| Crystal | Space group | Case | Theory | Remark | Result |
|---|---|---|---|---|---|
| CaFeO₇Sr₃ | C2/c | - | ML-HSE06 | - | estimated Eg 1.55 eV |
| Si(110) contacted by Nb₃Se₄, with interfacial Er | - | - | ML-r2SCAN with HSE06 band edges | this method failed a lab check; 4f levels left out | Schottky barrier height for electrons 0.26 eV |
| La | P63/mmc | dilute Cu solute | ML-r²SCAN | - | solution energy E_sol (elemental solute reference) 0.44 eV |
| GeNbNi₂ | Cmcm | - | ML-r²SCAN | - | E_f -0.38 eV per atom |